Estimates, from a fitted model

For each compound: ML-estimated bandgap [eV]; ML-estimated Debye temperature θ_D [K]; ML-estimated highest optical mode frequency [cm⁻¹]; ML-estimated volume per atom [Å³]; ML-estimated indentation hardness [GPa]
HfLi2S4Sr 3.28 300 410 21.0 2.9
Hg2S3Zn 1.34 200 340 23.2 1.1
AlHgTe 1.34 140 362 28.3 1.0
Ba0.7Pd0.3O 1.33 320 527 17.58 5.4
Cl3GeK 3.91 170 312 29.2 0.53
Te9.3In8S5.7 1.20 180 279 29.2 1.2
C3Li3MnSr 1.08 430 1013 13.43 5.0
Al2H6N2O4Se 4.39 420 3286 10.50 1.8
CaEu2O6Ti 3.04 450 701 12.75 9
AgCr4S8Y 1.32 310 397 18.92 4.4
KGeP 1.27 310 363 25.6 3.3
TeBr 1.40 140 192 33.5 0.63
Bi2O7Sn2 2.85 410 728 13.36 9
Ag6Cs6PbSe7 1.32 140 185 32.2 0.9
In2FeS3.82Se0.18 1.39 260 367 22.2 3.0
CoCu3Ge4O12 2.94 450 831 11.06 8